Estimated by a model fitted to DFT

{"formula": "zircon (ZrSiO₄)", "case": "complex formed by carbon incorporated on the oxygen sublattice and an interstitial copper atom", "xc": "ML-predicted hybrid DFT (HSE06)", "binding energy (positive if they attract) (C_O(0) + Cu_i(+1) → C_O–Cu_i(+1)) [eV]": 1.25}
{"formula": "bixbyite In₂O₃", "sg": "No. 206", "case": "complex formed by scandium incorporated on the indium sublattice and titanium incorporated on the indium sublattice", "xc": "surrogate hybrid DFT (HSE06)", "binding energy (positive if they attract) (Sc_In(0) + Ti_In(+1) → Sc_In–Ti_In(+1)) [eV]": 0.07}